Estimates, from a fitted model

The accepted ML-estimated transverse sound speed of Ag₂Se₀.₈₈S₀.₁₂ is 1.12 km/s.